# Properties predicted by machine learning for real and hypothetical materials

Calculations on Mn5In2C3 (space group R-3m) with ML-r²SCAN, quasi-harmonic to first order yield an average linear CTE at 300 K (r2SCAN) of 11.1 10⁻⁶/K.

With ML-r²SCAN+rVV10, we obtain for orthorhombic AlMoS$_4$Zn (space group Imm2, #44) (remark: without LO-TO splitting) a highest-frequency Γ mode without LO–TO splitting of 446 cm⁻¹.

Calculations on an orthorhombic Mn$_5$O$_5$Zn$_2$(100) slab (space group Amm2, #38) with ML-r2SCAN meta-GGA yield a surface energy γ of 0.79 J/m².

With ML-r2SCAN meta-GGA, we obtain for tetragonal As$_3$Au$_5$Fe$_2$ (space group I4/mmm, #139) (remark: without LO-TO splitting) a highest-frequency Γ mode without LO–TO splitting of 232 cm⁻¹.

Calculations on the amorphous P$_{0.8}$Sc$_{0.2}$O$_{2.3}$–1L WS$_2$ interface with ML-r²SCAN with hybrid band edges (remark: a learned potential made the glass; this method failed a lab check) yield a conduction band lineup (P$_{0.8}$Sc$_{0.2}$O$_{2.3}$ measured from WS$_2$) of 2.59 eV.

With ML-r²SCAN+rVV10, we obtain for amorphous Si62La26Ti12 oxide (remark: a learned potential made the glass) an E of 72 GPa.

Calculations on triclinic Mg$_2$Se$_8$TeZn$_6$ (space group P$\bar{1}$, #2) with ML-r²SCAN+rVV10 yield a shear modulus of 21.6 GPa.

With ML-HSE06 hybrid DFT, we obtain for the (110) surface of CeNbO4 (space group C2/c) (from the bulk band edges) an ionization potential of 3.87 eV.

With ML-r2SCAN meta-GGA, we obtain for monoclinic N$_6$Sc$_5$Ti (space group C2/m, #12) a ΔE$_f$ of -2.16 eV/atom.

Calculations on V$_\text{Mo}^{×}$ in monoclinic MoO$_6$Sn$_3$ (space group P2$_1$/c, #14) (Mo-rich) with ML-r²SCAN+U yield a formation energy of 4.69 eV.

With ML-HSE06 hybrid DFT, we obtain for the (10-1) surface of Ac2ScSbO6 (space group P21/c) (from the bulk band edges) an ionization potential of 4.79 eV.

With ML-r2SCAN meta-GGA, we obtain for Ba4MgTa3Pd3 (space group P-3m1) a shear modulus of 11.1 GPa.

Calculations on an amorphous SiO$_2$/HfO$_2$ gate stack with 75% Ho–25% Dy oxide dipole layer with ML-r2SCAN meta-GGA (remark: a learned potential made the glass; this method failed a lab check; the HfO2 is largely crystalline) yield a threshold voltage shift of -0.352 V.

With ML-r2SCAN meta-GGA, we obtain for V$_\text{Fe}^{×}$ in cubic Fe$_2$RuSi (space group F$\bar{4}$3m, #216) (Fe-rich) a formation energy of 0.24 eV.

With ML-DFT (PBEsol), we obtain for orthorhombic Pd$_2$ScSn$_2$ (space group Pmmn, #59) an incompressibility of 114 GPa.

Calculations on La6RuSe5 (space group C2/m) with ML-r²SCAN+rVV10 yield an incompressibility of 66 GPa.